Cmcm ZrSi2 (010) covered by Im-3m Li (110) was studied in ML-r2SCAN+rVV10, where its contact potential difference Φ(film) − Φ(substrate) equals -2.25 eV.
Y7UBi2Se6 (space group P63) was studied in ML-r2SCAN+rVV10, where its predicted band gap with SOC equals 0.00 eV.
Within ML-DFT (r2SCAN), Ca2Mn3PdAs4 (space group P-4m2) is found to have an elastic tensor component C12 of 43 GPa.
Within ML-DFT (r2SCAN), Hf2Au (space group Pnma) is found to have a magnetization M of 0.000 μB per atom.
the NbPt2/Si (001) contact, with Ge segregation was studied in ML-r2SCAN with HSE06 band edges (remark: this method failed a lab check), where its Schottky barrier height for holes equals 0.50 eV.
KLiIr4F14 (space group C2/c) was studied in ML-DFT (r2SCAN), where its calculated density equals 6.64 g/cm3.
La5GaO8 (space group R-3m) was studied in ML-r2SCAN+U, where its ab-plane effective electron mass equals 1.30 m_e.
Within ML-DFT (r2SCAN), MgCdTiO4 (space group P4122) (temp. 300 K) is found to have a median mean free path of heat carriers of 80 nm.
Gd2W4O15 (space group P21/c) was studied in ML-r2SCAN+U, where its calculated density equals 6.05 g/cm3.
Cs2NpO4(O2) (space group Immm) was studied in ML-r2SCAN shifted to the HSE06 gap, where its ideal solar cell efficiency for a 0.5 μm thick absorber with direct absorption only equals 2.7 %.
Co3Ir5 (space group Amm2) was studied in ML-DFT (r2SCAN), where its maximum local magnetic moment equals 2.04 μB.
Y4Zr2CrCo (space group P2/c) was studied in ML-DFT (r2SCAN), where its bandwidth of hyperbolic dispersion equals 0.000 eV.
Within ML-r2SCAN+rVV10, the CuAu (101)/Al-terminated 211 MAX-structured Nb2AlC (0001) interface (remark: this method failed a lab check) is found to have a min(W_sep, 2γ_metal) of 2.85 J/m².
Cs6ZnGa2Te10 (space group P-1) was studied in ML-r2SCAN+rVV10 and r2SCAN, where its total infrared absorption intensity equals 1352 km/mol.
Within ML-DFT (r2SCAN), TiCr14B2Te7 (space group P4/mmm) is found to have a vF,rms of 2.32 ×10⁵ m/s.
Zn6Ni3PtRh (space group P21/c) was studied in ML-DFT (r2SCAN), where its elastic tensor component C66 equals 75.9 GPa.